Estimates, from a fitted model

For each compound: ML-estimated dielectric constant; ML-estimated melting point [K]
Sr5Sb2Nb2O15 = 24.8 2000
Ba1.764H2.529I0.85Cl0.15 = 10.1 1100
Mn0.03Al0.8Fe1.2S3O12 = 7.3 950
NiH2CO3 = 5.4 840
Mg2MoSe4 = 13.2 1400
Ta4Cu11Ge3O27 = 17.4 1500
ZrCuO3 = 15.4 2000
R-3 ZrCdO3 = 16.9 2100